Approximate values from a learned model for known or invented materials.

Ba2Sr3B6Pb20S9 (111) in P21/c, from the bulk band edges / ML-HSE06 / IP 4.06 eV
IrIn3TlPr2O12 in Cmmm / ML-r²SCAN / bulk modulus B 159 GPa
SrAl2GeS6 in P3, neutral S vacancy, S-rich / ML-r²SCAN / formation energy E_f 1.55 eV
palladium indium antimonide (Pd9In2Sb) in P4/mmm, (100) surface / an ML model of the study of adsorption in HSE06 (starting from r2SCAN's structures) / DFT-HSE06 adsorption energy of atomic hydrogen -0.56 eV
LaRh3 deposited on GaAs(001) / ML-r²SCAN / γ_int -0.47 J/m²
RbNbO(TeO3)2 in Cmcm, (100) surface, from the bulk band edges / ML-r2SCAN+rVV10 / IP 5.33 eV
intermetallic SrMgPdCu in R3m / ML-r²SCAN / bulk modulus B 47.5 GPa
intermetallic Ba2IrPd3Ga4 (111) in P-4m2 / ML-r²SCAN / surface energy 0.90 J/m²